Estimates, from a fitted model

# ML-estimated compression modulus [gigapascals]; ML-estimated Young's modulus E [GPa]
K14Si4O15 | 43.9, 46.0
Eu1 Ge6 (Pm-3m, no. 221) | 65, 91
La0.45Ca0.55MnO3 | 163, 207
Er2Pb2S7 | 56, 74
Mg2 Tm1 | 48.1, 64
Mn2.45Nb0.55 | 144, 208
O9 Si3 Sn1 Sr1 (P-6c2, no. 188) | 119, 147
Lu2Si4CN6 | 179, 298
Ba1 Cl4 Na2 (P2_1/c, no. 14) | 24.5, 30.3
Ca2 Fe1 Mo1 S6 | 55, 60
Ta0.6W0.4B | 327, 551
Zn0.79Mn0.21Se | 61, 64
Co(BrO3)2 (P21) | 23.0, 39.0
W0.2Mo0.8V2 | 216, 153
Sn1 Te4 Zr1 | 26.7, 42.2
As2 Ca1 O4 | 38.3, 56
Ag3 Cd1 Ir1 | 122, 111
EuPd2.25Pt0.75Si0.48 | 124, 117
Cr1 I1 S1 | 18.7, 42.0
Co2 Ge2 Lu1 | 137, 181
Gd0.31In0.69PO4 | 100, 120
Co1 O2 Y1 | 131, 149
Rb2TlF3 | 24.2, 28.2
LiSc0.995Nb0.005SiO4 | 124, 179